Properties predicted by machine learning for materials that may not exist

compound; symmetry; case; functional; remark; result
crystalline AuRu in contact with a-HfO2; -; -; ML-DFT (r2SCAN); "a learned potential made the glass; this method failed a lab check"; effective work function (EWF) 4.90 eV
orthorhombic SiAs2 (silicon diarsenide); Pbam, No. 55; O replacing As (OAs); ML-hybrid DFT (HSE06); further charges may be stable; transition level ε(0/−1) measured from the VBM 1.02 eV
BiZr31O64; Cm; -; ML-DFT (r2SCAN); -; hole effective mass 13.3 m0
Cs3Mg7GeN9; P21/m; -; ML-DFT (r2SCAN); -; static relative permittivity 13.0